In place of calculations or measurements, all entries below give a machine-learned model's estimate of what the named method would yield. Some random noise has been added.

For Au (001)/LiTaO3 (10-10) with B at 0.24 monolayer coverage between film and substrate (remark: not checked against measurements), the interfacial work of separation at the estimated DFT (r2SCAN) level of theory is about 0.61 J/m^2.
If you need the relaxed work of adhesion for Os (0001) in contact with B-terminated TiB2 (0001) across an interface containing an amount of Si equivalent to 0.89 ML (remark: not checked against measurements), estimated DFT (r2SCAN) gives about 2.54 J/m^2.
The predicted work of separation (relaxed separated slabs minus the joined interface, per unit area, with the impurity on its preferred side) for BaO-terminated BaZrO3 (001) coated with Ti (0001), with Cl at an areal density of 8.5 nm^-2 at the boundary (remark: not checked against measurements), using estimated DFT (r2SCAN), is 0.32 J/m^2.
Entry for polar orthorhombic hafnia-type ZrO2 (210) coated with Pd (111), with Mg at 1/3 monolayer coverage at the boundary (remark: this method failed a lab check: a work of adhesion's change between two substrates): estimated r²SCAN+rVV10 work of separation (relaxed separated slabs minus the joined interface, per unit area, with the impurity on its preferred side) = 2.40 J/m^2.
In the estimated DFT (r2SCAN) description of the Nb (110)/LaScO3 (010) junction incorporating S at a dose of 9.2e14 cm^-2 (remark: not checked against measurements), the relaxed separation work is 0.8 J/m^2.
The entry for a layer of Cu (111) on a substrate of HfSiO4 (100) with B at a dose of 1.3e15 cm^-2 sandwiched between them (remark: not checked against measurements) records the estimated DFT (r2SCAN) film-substrate work of separation (including relaxation, with the impurity remaining on the surface where it is more stable) as about 0.5 J/m^2.
